{"formula": "amorphous As32Ga13Se55", "xc": "ML-r2SCAN+D3", "remark": "a learned potential made the glass", "formation energy per atom (ΔE_f) [eV/atom]": -0.19}
{"formula": "CuInO₂(011̄2) grown on rhombohedral Al₂O₃(0001)", "xc": "ML-r2SCAN+rVV10", "remark": "this method failed a lab check", "work per unit area to separate the interface into two free surfaces [J/m²]": 1.33}
{"formula": "triclinic V₂Ti₃Ta₃C₈", "sg": "P1̄, #2", "xc": "ML-r2SCAN, quasi-harmonic to first order", "average linear CTE at room temperature (r2SCAN) [×10⁻⁶ K⁻¹]": 6.0}
{"formula": "cuspidine (Ca₄Si₂O₇F₂)", "case": "Br atom occupying an O lattice site (Br_O)", "xc": "ML-DD-RSH-CAM", "remark": "further charges may be stable", "acceptor ionization energy (0/−) [eV]": 6.99}
{"formula": "Hf–Y–O–N glass (31.9 at.% Hf, 8 at.% Y, 28.9 at.% O and 31.3 at.% N)", "xc": "ML-r2SCAN", "remark": "a learned potential made the glass", "static dielectric constant": 24.0}
{"formula": "P63/mmc Mg(0001) on R-3m CuGaO2(01-12)", "xc": "ML-r2SCAN+rVV10 with HSE06 band edges", "remark": "this method failed a lab check", "n-type SBH [eV]": 0.57}
{"formula": "YScCu", "sg": "Pnma", "case": "(100) surface", "xc": "ML-r2SCAN", "workfunction [eV]": 2.80}
{"formula": "tetragonal Al₂DyNdAs₄", "sg": "I4/mmm, #139", "xc": "ML-r2SCAN", "electrical resistivity at 300 K [μΩ·cm]": 51}
{"formula": "tetragonal CdNa₂O₄", "sg": "I4₁/a, #88", "case": "In atom occupying a Cd lattice site (In_Cd)", "xc": "ML-r2SCAN with HSE06 band edges", "remark": "further charges may be stable", "trap level E_t − E_v (+/0) [eV]": 2.41}
{"formula": "Ti–Nb–O glass (25.1 at.% Ti, 7.1 at.% Nb and 67.8 at.% O)", "xc": "ML-r2SCAN with HSE06's shift", "remark": "a learned potential made the glass; this method failed a lab check", "predicted optical gap E_opt from Tauc extrapolation [eV]": 4.03}
{"formula": "NbB(001) contact on tetragonal ZrO₂(100)", "xc": "ML-r2SCAN+rVV10 with HSE06 band edges", "remark": "this method failed a lab check", "n-type SBH [eV]": 1.59}
{"formula": "SrGa2Bi", "sg": "P21/m", "xc": "ML-HSE06", "predicted VBM–CBM gap [eV]": 0.00}
{"formula": "W₂B contact to InGaP₂(110)", "xc": "ML-r2SCAN", "interfacial energy [J/m²]": 1.75}
{"formula": "Sc", "sg": "P63/mmc", "case": "dilute Ag solute", "xc": "ML-r2SCAN", "solution energy relative to the elemental solute [eV]": -0.12}
{"formula": "orthorhombic ordered ZnTe₀.₇₅Se₀.₂₅ (110) surface", "sg": "Pmn2₁, #31", "xc": "ML-r2SCAN", "surface energy γ [J/m²]": 0.29}
{"formula": "triclinic TaSbS₂O₈F₂", "sg": "P1̄, #2", "xc": "ML-r2SCAN+U and HSE06", "static ε_r": 14.9}
{"formula": "trigonal MnLiSe₂", "sg": "P3̄m1, #164", "xc": "ML-r2SCAN", "predicted VBM–CBM gap [eV]": 0.00}
{"formula": "Mo(110) on top of PtSi(011)", "xc": "ML-r2SCAN+rVV10", "remark": "this method failed a lab check", "reversible work per unit area to separate the interface into two free surfaces [J/m²]": 3.74}
{"formula": "Nb(110) on top of Ta₂O₅(111)", "xc": "ML-r2SCAN+rVV10", "remark": "this method failed a lab check", "reversible work per unit area to separate the interface into two free surfaces [J/m²]": 2.22}
{"formula": "orthorhombic nickel orthoborate (001) surface", "sg": "Pnnm, #58", "case": "from the bulk band edges", "xc": "ML-HSE06", "ionization potential [eV]": 6.67}
{"formula": "LaSi₂ contact to ZnS(110)", "xc": "ML-r2SCAN", "interfacial energy [J/m²]": -0.65}
{"formula": "AsSe glass (atomic ratio As:Se = 9:91)", "xc": "an ML model of a learned potential", "mass density (ρ) [g cm⁻³]": 4.09}
{"formula": "tetragonal ordered CaSe₀.₂₅S₀.₇₅", "sg": "P4/mmm, #123", "xc": "ML-r2SCAN", "remark": "without LO-TO splitting", "ω_max(Γ) [cm^-1]": 283}
{"formula": "β-(InₓGa₁₋ₓ)₂O₃ (x = 0.125)–β-(AlₓGa₁₋ₓ)₂O₃ (x = 0.75) heterointerface on a (001) β-Ga₂O₃ substrate", "xc": "an ML model of a dielectric-dependent hybrid with spin–orbit coupling", "remark": "this method failed a lab check", "conduction-band offset (second layer minus the first layer) [eV]": 1.42}
{"formula": "Ca₀.₅Pb₀.₅Zr₀.₂₅Hf₀.₇₅O₃–La₀.₅Bi₀.₅Sc₀.₅Lu₀.₅O₃ heterointerface on a (001) SrZrO₃ substrate", "xc": "an ML model of a dielectric-dependent hybrid with spin–orbit coupling", "remark": "this method failed a lab check", "conduction-band offset (second layer minus the first layer) [eV]": -0.73}
{"formula": "LaSb(100) contact on La₂SiO₅(010), fit 2", "xc": "ML-r2SCAN+rVV10 with HSE06 band edges", "remark": "this method failed a lab check", "n-type SBH [eV]": 2.11}
{"formula": "β-Ga₂O₃–β-(InₓGa₁₋ₓ)₂O₃ (x = 0.25) heterointerface on a (010) β-Al₀.₂₅Ga₁.₇₅O₃ substrate", "xc": "an ML model of a dielectric-dependent hybrid with spin–orbit coupling", "remark": "this method failed a lab check", "conduction-band offset (second layer minus the first layer) [eV]": -0.54}
{"formula": "orthorhombic C₁₅H₁₆As₂O₅", "sg": "Amm2, #38", "xc": "ML-r2SCAN+rVV10", "effective mass (holes) [m0]": 6.1}
{"formula": "NbN(100) contact to 1L-SnO", "xc": "ML-r2SCAN+rVV10", "unrelaxed separation energy per unit area [J/m²]": 1.16}
{"formula": "orthorhombic AlBe₂SbTe₂", "sg": "Imm2, #44", "case": "migration of the Al interstitial, ion charge: 2, path: the easiest", "xc": "ML-HSE06 on a learned potential's paths", "E_m [eV]": 0.56}
{"formula": "Ir(110) contact to 1L-ZrSe₃", "xc": "ML-r2SCAN+rVV10 with HSE06 band edges", "remark": "this method failed a lab check", "n-type SBH [eV]": 0.26}
{"formula": "cubic InAl₃La₆Ge₂Sb₁₆", "sg": "F4̄3m, #216", "xc": "ML-r2SCAN+rVV10", "bulk modulus K [GPa]": 55}